# Approximate values from a learned model for real and hypothetical materials

| Crystal | Space group | Theory | Remark | Result |
|---|---|---|---|---|
| La2CeTi4O13 | P1 | ML-hybrid DFT (HSE06) | - | predicted band gap 3.44 eV |
| a-Sr-Ge-O (cation ratio Sr:Ge = 68:32) | - | ML-DFT (r2SCAN) | a learned potential made the glass | energy of formation -2.79 eV per atom |